Predictions of a model fitted to DFT for materials that may not exist (not calculations):

ML-r2SCAN+rVV10 run on Sn3Sb2TeCl4 [R3m] finished: magnetic moment = 0.00 μB per atom
ML-r2SCAN meta-GGA run on SrLaAgIn [F4̄3m, cubic] finished: vt = 1.6 km s⁻¹
ML-r2SCAN+U run on Cs2InPu3O12 [C2/m] finished: DOS effective mass m*_DOS (holes) = 4 m_e
ML-r2SCAN meta-GGA run on Ta₅Si₃C Nowotny phase finished: unscreened Drude plasma frequency ħω_p = 3.4 eV